Predictions of a model fitted to DFT for materials that may not exist (not calculations):

Compound & Space group & Theory & Predicted energy band gap [eV] \\
\hline
Li11Mg6In15As4Se8S20 & P-42m & ML-DFT (r2SCAN) & 1.64 \\